Ca(111) on a B-type pentoxide-structured Ta₂O₅(111) substrate was studied in ML-r²SCAN+rVV10 with HSE06 band edges, where its electron barrier equals 0.4 eV.
Within ML-r²SCAN with HSE06 band edges, the AlGaN₂(0001)/PtBi interface (remark: this method failed a lab check) is found to have an electron barrier of 1.6 eV.
Within an ML model of a dielectric-dependent hybrid+SOC, the BaSnₓGe₁₋ₓO₃ (x = 0.5)/BiYO₃ heterojunction on a (001) LaAl₀.₇₅Sc₀.₂₅O₃ substrate (remark: this method failed a lab check) is found to have a hole barrier from the first layer into the second of -1.5 eV.
ErCrTiFe₃ in P3m1, No. 156 was studied in ML-r2SCAN meta-GGA, where its shear modulus equals 59 GPa.
Within ML-r2SCAN meta-GGA, Ga₅P₃Se₂S in Pna2₁, No. 33 is found to have a static dielectric constant of 11.
Within ML-r²SCAN+rVV10 with HSE06 band edges, YCrO₃(110) (Pnma)/Bi₂Te₃(0001) (R3̄m) is found to have a valence offset (film less substrate) of -1.0 eV.
HgMg₂F₆ in P3̄1m, No. 162 was studied in ML-r2SCAN meta-GGA, where its shear modulus equals 30 GPa.
LaAg₄Zn₈ in I4/mmm, No. 139 was studied in ML-r2SCAN meta-GGA, where its shear modulus equals 30 GPa.
CaTeP2 in P-1 (at 300 K) was studied in ML-r2SCAN meta-GGA, where its isotopically pure lattice thermal conductivity equals 2.1 W/(m K).
Within ML-r2SCAN meta-GGA, Sr₄Al₂Zn₇Hg₆ in P4/nmm, No. 129 is found to have a bulk modulus of 52 GPa.
The (010) surface of Zn₂AsN₃ in Imm2, No. 44 was studied in ML-r2SCAN meta-GGA, where its surface energy equals 1.3 J/m2.
Within ML-HSE06 hybrid DFT, Y₄Se₇S in P1, No. 1 is found to have an electronic permittivity of 11.
InGaO₃ in R3c, No. 161 was studied in ML-r2SCAN meta-GGA, where its static dielectric constant equals 14.
a HfSiS contact to 1L-PtSe₂ was studied in ML-r²SCAN+rVV10, where its unrelaxed work of separation equals 0.3 J/m².
Within ML-r²SCAN+rVV10 with HSE06 band edges, the TiAl₃(101) (I4/mmm)/ZrMo₂O₈(001) (C2/c) contact (remark: this method failed a lab check) is found to have an electron barrier of 0.4 eV.
Interstitial calcium (Caᵢ) diffusion in CaCdZn₂Se₄ in I4₁/amd, No. 141 (ion charge: 1, path: the easiest) was studied in ML-r²SCAN on a learned potential's paths, where its migration barrier equals 0.6 eV.
Pnma Pt3Ge2(001) on P6/mmm Li3N(11-20) was studied in ML-r²SCAN+rVV10 (remark: this method failed a lab check), where its work of separation equals 2.0 J/m².
crystalline WZrN2 on amorphous ZrO2 was studied in ML-r2SCAN meta-GGA (remark: a learned potential made the glass; this method failed a lab check), where its effective work function equals 4.2 eV.
TcP7O4F28 in Pc was studied in ML-HSE06 hybrid DFT, where its estimated band gap equals 3.3 eV.
Cd(0001) on a monoclinic tungsten trioxide-structured WO₃(010) substrate was studied in ML-r²SCAN+rVV10 with HSE06 band edges, where its electron barrier equals 0.1 eV.
Within ML-r2SCAN meta-GGA, Ce2AgP2N in C2/m is found to have a formation energy of -1.2 eV/atom.
Antimony-site aluminum in InGaSb₂ in P4̄m2, No. 115 was studied in an ML model of the study of a defect (r²SCAN+rVV10, against HSE06's band edges) (remark: further charges may be stable), where its defect's formation energy in mid-gap, under the growth that favours it equals 1.4 eV.
Be(0001) on a rock salt-structured LiF(110) substrate was studied in ML-r²SCAN+rVV10 (remark: this method failed a lab check), where its work of separation equals 0.5 J/m².
Within ML-DFT (PBEsol), the (061) surface of Y₆In₅Al in Cmmm, No. 65 is found to have a work function of 3.6 eV.
Germanium-site gold in ZrGeO₄ in C2/m, No. 12 was studied in ML-r²SCAN+rVV10 with HSE06 band edges (remark: further charges may be stable), where its transition level above valence band (+1/0) equals 1.7 eV.
Within ML-r2SCAN meta-GGA, a Re₃Al/a-SiO₂ gate stack (remark: a learned potential made the glass; this method failed a lab check) is found to have an effective work function of 4.1 eV.
the In₀.₃₁₂₅Ga₀.₆₈₇₅As₀.₂₅Sb₀.₇₅/Zn₀.₄₃₇₅Cd₀.₅₆₂₅S₀.₅₆₂₅Se₀.₀₆₂₅Te₀.₃₇₅ heterojunction on a (001) InAs substrate was studied in ML-HSE06+SOC (remark: this method failed a lab check), where its electron barrier from the first layer into the second equals 0.1 eV.
Within ML-r2SCAN meta-GGA, LaYZnAg₂Ge₃Au₂ in P4̄m2, No. 115 is found to have a formation energy of -0.5 eV/atom.
Within ML-r²SCAN+rVV10, a Pt(110) contact to 1L-HfSe₂ is found to have a unrelaxed work of separation of 1.5 J/m².
GeC in F4̄3m, No. 216 (temperature: 300) was studied in ML-r²SCAN+rVV10, where its mean lattice thermal conductivity with one isotope of each element at 300 K by the Boltzmann equation in r2SCAN equals 323 W/(m K).
The (102) surface of MnAl₃N₄ in P4̄m2, No. 115 was studied in ML-r2SCAN meta-GGA, where its surface energy equals 2.1 J/m2.
Within ML-r²SCAN+U, K₃VF₆ in C2/m, No. 12 is found to have a shear modulus of 17 GPa.